Calculated results with some random noise added

ferroelectric orthorhombic hafnium oxide, V_{O}-H_{i} pair by approximate HSE06 → binding energy (positive if they attract) (v_O(-2) + H_i(-1) → v_O–H_i(-3)) 0.42 eV
HfZrO4 (HZO) (#7), Sr_{Hf}-Ta_{Hf} pair, chemically ordered alloy by approximate HSE06 → binding energy (positive if they attract) (Sr_Hf(-2) + Ta_Hf(0) → Sr_Hf–Ta_Hf(-2)) -0.25 eV
MgO (magnesium oxide) (#225), Ti_{Mg}-H_{i} pair by approximate HSE06 → binding energy (positive if they attract) (Ti_Mg(+1) + H_i(-1) → Ti_Mg–H_i(0)) 1.9 eV